## silver mercury tin sulfide (Ag2HgSnS4) (No. 112), T/K = 300
ML-r²SCAN results
lattice thermal conductivity without isotope scattering: 0.40 W m⁻¹ K⁻¹